Estimated by a model fitted to DFT

At the ML-r²SCAN+rVV10 level, the rhombohedral PdCoO2(01-15)/B20 PdGa(100) interface shows an ideal work of separation (W_sep) of 2.46 J/m2.

At the ML-r²SCAN+rVV10 level, Pm-3m LaSn3(100) on Fm-3m HfN(100) shows an ideal work of separation (W_sep) of 1.66 J/m2.

At the ML-r²SCAN+rVV10 level, the tetragonal Sr2TiO4(001)/tetragonal AlInAs2(001) [zincblende (100)] interface shows an ideal work of separation (W_sep) of 0.82 J/m2.

At the ML-r²SCAN+rVV10 level, Ga(010) deposited on TiSi-terminated Mn5Si3-type Ti5Si3(10−11) (remark: this method has passed no lab check, and failed one on pairs that react) shows a separation work of 2.8 J/m2.

According to ML-r²SCAN+rVV10, Pbam Ru5Si3(010) on I4/mcm Hf2Si(211) has an ideal work of separation (W_sep) of 4.79 J/m2.

At the ML-r²SCAN+rVV10 level, P63/mmc V2GaC(0001) on Cmcm ZrGe2(021) shows an ideal work of separation (W_sep) of 3.97 J/m2.

At the ML-r²SCAN+rVV10 level, P6/mmm AlB2(0001) on Pnma Ni2Ge(100) shows an ideal work of separation (W_sep) of 3.09 J/m2.

At the ML-r²SCAN+rVV10 level, the cubic Mo3Ge(100)/α-GaGeTe(0001) interface (remark: this method failed a lab check: work of separation) shows an ideal work of separation (W_sep) of 1.46 J/m2.

At the ML-r²SCAN+rVV10 level, the tetragonal Sn(100)/hexagonal ZnO(11-20) interface (remark: this method failed a lab check: work of separation) shows an ideal work of separation (W_sep) of 0.93 J/m2.

At the ML-r²SCAN+rVV10 level, the CrB-type NiB(111)/tetragonal YSi2(101) interface shows an ideal work of separation (W_sep) of 2.44 J/m2.

According to ML-r²SCAN+rVV10, the cubic ZrRh3(110)/fcc Th(110) interface has an ideal work of separation (W_sep) of 4.96 J/m2.

At the ML-r²SCAN+rVV10 level, the orthorhombic PtO2(010)/orthorhombic LaGaO3(001) interface shows an ideal work of separation (W_sep) of 2.73 J/m2.